ML estimates for real and hypothetical materials (not calculations)

formula & theory & remark & n-type barrier height [eV] \\
\hline
Re2P on SiGe(001) & ML-r2SCAN with HSE06 band edges & this method failed a lab check & 0.70 \\
Fe$_3$Si/AlN(10$\bar{1}$0) interface & ML-r2SCAN with HSE06 band edges & this method failed a lab check & 2.66 \\
W2B on AlAs(001) & ML-r2SCAN with HSE06 band edges & this method failed a lab check & 0.87 \\
ErPt$_2$/ZnO(0001) interface & ML-r2SCAN with HSE06 band edges & this method failed a lab check; 4f levels left out & -0.53 \\